ordered Si0.75Sn0.25 in Pm-3n; ML-r2SCAN, quasi-harmonic to first order; direction-averaged linear expansion coefficient αL(300 K) computed with the r2SCAN functional 5.5 ppm/°C
samarium hafnium indium oxide (SmHfInO5) in P1, Hf–In exchange defect, charge: 0; ML-r2SCAN meta-GGA; ΔE for site exchange of a nearby atom pair 0.12 eV
LaC2BrO6 in C2/c; ML-HSE06 hybrid DFT; predicted bandgap energy 4.99 eV
CaPdCN in P4/nmm, Ca migration by the interstitial mechanism, path: the easiest; ML-r2SCAN on a learned potential's paths; migration barrier 0.74 eV
rhombohedral GeTe (11-20)/SiGe (110); ML-r2SCAN+rVV10 with HSE06 band edges; valence band offset Ev(GeTe) − Ev(SiGe) 0.13 eV
a-Hf0.56Al0.44O0.71N0.71; ML-r2SCAN+rVV10 (remark: a learned potential made the glass); Young's modulus 170 GPa
rubidium cadmium tin sulfide (Rb2CdSnS) in P3m1, temp. 300 K; ML-r2SCAN+rVV10; lattice thermal conductivity κ_pure of isotopically pure material 1.07 W/mK
ordered Hg0.25Zn0.75S in Pmn2_1, (010) surface plane; ML-r2SCAN+rVV10; E_vac − E_VBM 6.15 eV
ThMg3Ru4 in R-3m; ML-r2SCAN meta-GGA; shear modulus μ 46.9 GPa
C7H3Cl2NO in P-1, (012) surface plane, from the bulk band edges; ML-HSE06 hybrid DFT; E_vac − E_VBM 6.43 eV
a-SrO-La2O3 (molar ratio 66.7:33.3); ML-r2SCAN meta-GGA (remark: a learned potential made the glass); DC dielectric constant 19.1
Mn7InSi4O20 in Pnma; ML-r2SCAN, quasi-harmonic to first order; direction-averaged linear expansion coefficient αL(300 K) computed with the r2SCAN functional 5.2 ppm/°C
cesium bismuth beryllium iodide (CsBiBe2I8) in R-3; ML-r2SCAN+rVV10; predicted bandgap energy 2.65 eV
calcium lanthanum gallium oxide (CaLaGaO4) in Cmcm; ML-HSE06 hybrid DFT; predicted bandgap energy 4.64 eV
intermetallic Sc4Au3 in I-43d; ML-HSE06 hybrid DFT; predicted bandgap energy 0.00 eV
PtSeS in R3m, (02-21) surface plane; ML-r2SCAN meta-GGA; E_surf 0.75 J m⁻²